# Output of a DFT surrogate for materials that may not exist (not first-principles results)

At the ML-DFT-r2SCAN level, an IrSi/ZnO(000-1) stack shows an interfacial energy per unit area (γ_int) of 0.39 J m-2. According to ML-DFT-r2SCAN, a CoSi2/AlGaN2(0001) stack has an interfacial energy per unit area (γ_int) of 1.45 J m-2. According to ML-DFT-r2SCAN, a Ti2In5/AlSb(110) stack has an interfacial energy per unit area (γ_int) of 0.79 J m-2. According to ML-DFT-r2SCAN, PdGa on F-terminated diamond(110) has an interfacial energy per unit area (γ_int) of -3.59 J m-2. At the ML-DFT-r2SCAN level, a CrGe/ZnO(000-1) stack shows an interfacial energy per unit area (γ_int) of 1.16 J m-2. According to ML-DFT-r2SCAN, a VSi2/InAlAs2(001) stack has an interfacial energy per unit area (γ_int) of 1.68 J m-2. According to ML-DFT-r2SCAN, a Zr2Rh/AlGaN2(0001) stack has an interfacial energy per unit area (γ_int) of -0.96 J m-2. According to ML-DFT-r2SCAN, Sn on β-Ga2O3(010) has an interfacial energy per unit area (γ_int) of 1.16 J m-2. At the ML-DFT-r2SCAN level, a TiIr/InAs(110) stack shows an interfacial energy per unit area (γ_int) of 0.66 J m-2. At the ML-DFT-r2SCAN level, VIr3 on Si(001), with segregated Pt shows an interfacial energy per unit area (γ_int) of -0.20 J m-2. At the ML-DFT-r2SCAN level, TaRh3 on CdZnTe2(110) shows an interfacial energy per unit area (γ_int) of 1.11 J m-2. According to ML-DFT-r2SCAN, a Co2Si/Ge(110) stack has an interfacial energy per unit area (γ_int) of 1.36 J m-2.